Output of a DFT surrogate for real and hypothetical materials (not calculations):

ML-r2SCAN run on CsSmW2O8 (space group Pccm) finished: electron band mass = 2.57 m_0
ML-r2SCAN run on RbNaY₃Sc₃F₂₀ (space group Pmma) finished: formation enthalpy = -3.92 eV per atom
ML-r2SCAN run on Zn₅Ni₁₂Ir₉ (space group I4/m) finished: shear elastic modulus = 92 GPa
ML-r2SCAN run on TaGa₂Al (space group P4/mmm), (111) slab finished: WF = 4.43 eV
ML-r2SCAN run on GaSnSbO6 (space group P42nm), temperature: 300 finished: mean κ_lat at 300 K with no phonon–isotope scattering (r2SCAN phonon BTE) = 24.7 W/(m·K)
an ML model of a dielectric-dependent hybrid+SOC run on La0.5Y0.5ScO3/KTaO3 on KTa0.5Nb0.5O3(001) (remark: this method failed a lab check) finished: valence band offset Ev(La₀.₅Y₀.₅ScO₃) − Ev(KTaO₃) = 0.04 eV
ML-r2SCAN run on YTi7O16 (space group Fm-3m) finished: shear elastic modulus = 79 GPa
ML-r2SCAN+rVV10 run on ZnSnS₂ (space group P6₃mc) finished: mean κ_lat at 300 K with no phonon–isotope scattering (r2SCAN phonon BTE) = 3.8 W/(m·K)
ML-r2SCAN run on Hf₂GeP (space group P6₃/mmc), (0001) slab finished: WF = 4.96 eV
ML-RPBE run on Mg₁₂Au₄C₉Bi₆ (space group P-31m), (0001) slab finished: S adsorption energy (RPBE) = 0.47 eV
ML-r2SCAN+rVV10 run on amorphous Ge₀.₃₄Sb₀.₁₃Te₀.₅₃ (remark: a learned potential made the glass) finished: formation energy relative to the pure elements = 0.06 eV per atom
ML-GW (G0W0@r2SCAN) run on Ba₂YTaS₆ (space group R-3m) finished: predicted band gap Eg = 1.35 eV
ML-DD-RSH-CAM run on C₁₂H₂₀S₆ (space group I4₁/a), S-site vacancy (VS) (remark: further charges may be stable) finished: (+/0) defect level above the top of the valence band = 1.47 eV
ML-r2SCAN run on Sr₂TiRuO₆ (space group P4/mmm) finished: bulk modulus B0 = 195 GPa
ML-r2SCAN+rVV10 run on BaTe₂(101)/NaHoS₂(10-14) junction (remark: this method failed a lab check) finished: work of separation per unit area = 0.56 J/m2
ML-r2SCAN run on NiNb₂N₄ (space group Fd-3m) finished: ρ(300 K) = 84 uOhm cm
ML-r2SCAN run on Zr2CN (space group P4/mmm), (110) surface finished: r²SCAN adsorption energy of H = 0.00 eV
ML-r2SCAN+rVV10 run on In₇As₉ (space group F-43m), (100) slab finished: surface energy σ = 0.64 J/m2
ML-r2SCAN run on MnZr on amorphous SiO2 (remark: a learned potential made the glass) finished: unrelaxed W_sep = 2.43 J/m2
ML-r2SCAN run on LaBiO₄ (space group P2₁), neutral O-site vacancy (VO), O-rich growth conditions finished: defect formation energy = 1.05 eV
ML-r2SCAN run on Hf (space group P6/mmm), dilute-limit S incorporation finished: E_sol relative to the pure solute element = -0.55 eV
ML-PBEsol run on MnNi₂Pd₉ (space group P4/mmm) finished: bulk modulus B0 = 193 GPa
ML-r2SCAN run on CsAgRuF₆ (space group C2) finished: mh* = 22.0 m_0
ML-r2SCAN+rVV10 run on AgAuInTlTe₄ (space group I-4), calculated at 300 K finished: κL (isotopically pure) = 0.319 W/(m·K)